# Properties predicted by machine learning for materials that may not exist

ML-DFT (r2SCAN) gives Be3Zn13Cu2GeS19 [P21/c] a mh* of 1.86 m0. ML-r2SCAN+rVV10 gives BiCu2InSe4 [I-42m] a mh* of 1.01 m0. ML-r2SCAN+rVV10 gives Ga9H18S2Te [P21] a mh* of 3.4 m0. ML-r2SCAN+U predicts that KNi(SO4)F [C2/c] has a mh* of 7.4 m0. ML-DFT (r2SCAN) predicts that BaSr3In2O6Cl2 [P-1] has a mh* of 2.44 m0. ML-r2SCAN+rVV10 gives Cs6K3AlIn2Se9 [C2/m] a mh* of 6.5 m0. ML-DFT (r2SCAN) gives Na2BaSr2Ge2 [R-3m] a mh* of 0.88 m0. ML-DFT (r2SCAN) predicts that WMoO6 [Pc] has a mh* of 2.76 m0. ML-r2SCAN+rVV10 gives Sr3In2As4 [C2/c] a mh* of 0.310 m0. ML-r2SCAN+U predicts that KFe(SeO3)2 [R-3] has a mh* of 5.2 m0. ML-DFT (r2SCAN) gives ZnZrN2 [R-3m] a mh* of 0.55 m0. ML-r2SCAN+rVV10 predicts that KAgUSe3 [Cmcm] has a mh* of 3.6 m0. ML-r2SCAN+rVV10 predicts that UGe2F8 [C2/m] has a mh* of 21.8 m0. ML-DFT (r2SCAN) gives Cs2TlInS4 [I-4] a mh* of 1.73 m0. ML-DFT (r2SCAN) predicts that SrTe7Ir4Se [P-3] has a mh* of 0.81 m0. ML-r2SCAN+rVV10 predicts that Ac2Tl22H34N2O5 [C2] has a mh* of 1.02 m0. ML-DFT (r2SCAN) gives SrLaAuTe3 [Cmcm] a mh* of 0.57 m0. ML-r2SCAN+rVV10 predicts that C24H20SbI [I-4] has a mh* of 13.0 m0. ML-DFT (r2SCAN) predicts that Mg2CuScO3Se [P4/nmm] has a mh* of 1.04 m0. ML-r2SCAN+rVV10 gives KPBr6 [C2/m] a mh* of 1.51 m0. ML-DFT (r2SCAN) gives SrCuO2 [Cmcm] a mh* of 1.54 m0. ML-r2SCAN+U predicts that V2O(AsO4)2 [Pnma] has a mh* of 17.6 m0. ML-DFT (r2SCAN) gives ErCrO4F [P21] a mh* of 5.4 m0. ML-DFT (r2SCAN) predicts that LiUO2(GaO3) [P21/c] has a mh* of 4.0 m0.